Estimates from a network trained on simulations for known or invented materials:

amorphous Al81Mg11Cr8 oxide; ML-r²SCAN (remark: a learned potential made the glass); static dielectric constant 9
amorphous Hf40Al27Nb21Ta12 oxide; ML-r²SCAN (remark: a learned potential made the glass); static dielectric constant 17
melt-quenched amorphous Al–As–Sb–Te (31 at.% Al, 20 at.% As, 18 at.% Sb and 31 at.% Te); ML-r²SCAN (remark: a learned potential made the glass); static dielectric constant 19
melt-quenched amorphous Hf-Si-Al-O-N (cation ratio Hf:Si:Al = 55:36:9, N/(N+O) = 0.18); ML-r²SCAN (remark: a learned potential made the glass); static dielectric constant 13
melt-quenched amorphous Ga–In–P (22 at.% Ga, 9 at.% In and 69 at.% P); ML-r²SCAN (remark: a learned potential made the glass); static dielectric constant 14
melt-quenched amorphous PbAlZrGeOx (Pb:Al:Zr:Ge = 37:28:20:15); ML-r²SCAN (remark: a learned potential made the glass); static dielectric constant 16
melt-quenched amorphous ZrAlOx (Zr:Al = 72:28); ML-r²SCAN (remark: a learned potential made the glass); static dielectric constant 20
amorphous La59Ti25Zr10Y6 oxide; ML-r²SCAN (remark: a learned potential made the glass); static dielectric constant 24
amorphous Co32La27Si22Al19 oxide; ML-r²SCAN (remark: a learned potential made the glass); static dielectric constant 13
melt-quenched amorphous TiZrAlOx (Ti:Zr:Al = 46:45:9); ML-r²SCAN (remark: a learned potential made the glass); static dielectric constant 25
melt-quenched amorphous Li-Si-O-N (cation ratio Li:Si = 52:48, N/(N+O) = 0.21); ML-r²SCAN (remark: a learned potential made the glass); static dielectric constant 7.0
melt-quenched amorphous WGaSnOx (W:Ga:Sn = 48:27:25); ML-r²SCAN (remark: a learned potential made the glass); static dielectric constant 10